| formula | symmetry | method | high-frequency dielectric constant |
|---|---|---|---|
| tetragonal Ge7PtO16 | P4_2/mnm | ML-HSE06 hybrid DFT | 4.19 |